Machine-learning estimates, not calculations

ML-HSE06 run on monoclinic HfO2 [P21/c], Cd_Hf-Fe_Hf pair finished: binding energy (positive if they attract) (Cd_Hf(-1) + Fe_Hf(-1) → Cd_Hf–Fe_Hf(-2)) = 0.39 eV
estimated HSE06 run on quartz-type GeO2, Sc substituting for Ge immediately neighbouring substitutional Na on the Ge site finished: binding energy (positive if they attract) (Na_Ge(-3) + Sc_Ge(-1) → Na_Ge–Sc_Ge(-4)) = -1.76 eV